# Estimates from a network trained on simulations for materials that may not exist (not calculations)

We ran ML-DFT-r2SCAN on Cs2Ge(IO3)6 [R-3] (at 300 K) and found that its lattice thermal conductivity κ_l in the absence of isotopic disorder is 1.36 W/(m·K). We ran ML-DFT-r2SCAN on amorphous Bi79Si21 oxide (remark: a learned potential made the glass) and found that its static relative permittivity is 22.3.